Read every value below as a machine-learned estimate of what the stated method would give, not as a calculation or measurement. Some random noise has been added.

Estimated interfacial segregation energy for indium on the Ge sublattice at the buried interface of LaSi₂ (ThSi2 type)-covered Ge(001) (remark: an idealized interface) (surrogate r2SCAN meta-GGA): about -1.35 eV.
The surrogate r2SCAN meta-GGA result for the dopant segregation energy (best interface site relative to the semiconductor interior, negative if the interface is preferred) of chlorine at an interstitial site at the boundary between Si(001) and a film of V₃Ge (relaxed from COD 1538974) (remark: an idealized interface) is about -0.6 eV.
Question: For a single manganese interstitial at the boundary between Si(001) and a film of TiB (remark: an idealized interface), what is the interface segregation energy (referenced to the dopant inside the semiconductor, negative if the best interface site attracts it) in surrogate r2SCAN meta-GGA? Answer: -2.4 eV.
The surrogate r2SCAN meta-GGA prediction for the segregation energy per dopant atom of the W_i defect located at the Ge(001)/a-Tm₀.₉Zn₀.₁O₁.₄₅ boundary (remark: an idealized interface; a learned potential made the glass) is -7.9 eV.
In this work, the interface segregation energy (lowest-energy interface site minus semiconductor bulk site) for substitutional bismuth at the interface that Si(001) forms with MoN (remark: an idealized interface) at the surrogate r2SCAN meta-GGA level is about -1.0 eV.
Based on surrogate r2SCAN meta-GGA, the segregation energy (energy change on moving the dopant from inside the semiconductor to its most stable interface site) for substitutional germanium on the Si site at the buried interface of ZrGe (FeB type)-covered Si(111) (remark: an idealized interface) is estimated at -0.1 eV.
As for the TaS₂/Si(001) heterointerface hosting aluminum at a site normally held by Si (remark: an idealized interface), the segregation energy (dopant energy at the best interface site minus that inside the semiconductor) with surrogate r2SCAN meta-GGA comes out at about -1.34 eV.
The surrogate r2SCAN meta-GGA prediction for the interface segregation energy (lowest-energy interface site minus semiconductor bulk site) of the sulfur interstitial at the interface between Y₃Si₅ and SiGe(001) (remark: an idealized interface) is -3.2 eV.
